Compound; Symmetry; System; Functional; Remark; Result
In2GaN3; I-4m2; (116) surface, from the bulk band edges; ML-r²SCAN+rVV10; -; ionization energy 5.4 eV
Ag2In2TeS3; C2; N on Te's site, in the growth that favours it most; ML-r²SCAN+rVV10 with HSE06 band edges; further charges may be stable; formation energy with Fermi level in mid gap 3.4 eV
LuICl2; C2/m; -; ML-r²SCAN+rVV10; -; hole mass 1.6 m_e
C12H22Br2CaN10O6; P-1; -; ML-HSE; -; estimated band gap 4.5 eV
SbB2O3F3; Cm; -; ML-r²SCAN+rVV10; -; shear modulus 27 GPa
CoO2; Pnma; -; ML-r²SCAN+U; -; formation energy -0.9 eV/atom
monolayer PtTe2 on Pt(111); -; -; ML-r²SCAN+rVV10; -; unrelaxed work of separation 1.8 J/m²
BAl3N4; P3m1; -; ML-r²SCAN; without LO-TO splitting; highest zone-center phonon frequency 957 cm-1
YMn2Sn; Fm-3m; -; ML-r²SCAN; -; shear modulus 36 GPa
MgBeTe2; I-42d; temperature: 300; ML-r²SCAN+rVV10; -; mean lattice thermal conductivity with one isotope of each element at 300 K by the Boltzmann equation in r2SCAN 17 W/(m K)
Cu (110) deposited on BaZnF4 (110); -; -; ML-r²SCAN+rVV10 with HSE06 band edges; this method failed a lab check; electron barrier 2.6 eV
SrPbIn2Ge8N14; P-1; -; ML-HSE; -; estimated band gap 3.0 eV
Mn3Pd12Ag; P4/mmm; -; ML-r²SCAN; -; plasma frequency 4.8 eV
ScTiNi; Pnma; -; ML-r²SCAN; -; formation energy -0.3 eV/atom
Ir (111) contact to 1L-phosphorene; -; -; ML-r²SCAN+rVV10 with HSE06 band edges; this method failed a lab check; electron barrier 0.4 eV
NdZn3Pb; I4mm; Zn/Pb site exchange, charge: 0; ML-r²SCAN; -; energy to exchange two nearby atoms 0.5 eV
MgAu (110) deposited on Ba3V2O8 (01-12); -; -; ML-r²SCAN+rVV10 with HSE06 band edges; this method failed a lab check; electron barrier 0.8 eV
Mg2Ag3Au2; C2/m; neutral Ag vacancy, Ag-rich; ML-r²SCAN; -; formation energy 0.6 eV
amorphous Si61Al28Y11 oxynitride with 20% N; -; -; an ML model of a learned potential; -; density 2.9 g/cm³
W (110) on a ZnTiO3 (10−14) substrate; -; -; ML-r²SCAN+rVV10 with HSE06 band edges; -; electron barrier 1.2 eV
NbAgBRhSe6; Pmn21; -; ML-r²SCAN+rVV10; -; mean electron effective mass 1.0 m_e
Ca2N on 6H-SiC(0001); -; -; ML-r²SCAN with HSE06 band edges; this method failed a lab check; electron barrier 1.1 eV
CsC5; C2/m; -; ML-r²SCAN+rVV10; -; estimated band gap 0.0 eV
Mg4Pd2Ag3; P-3m1; -; ML-r²SCAN; -; bulk modulus 87 GPa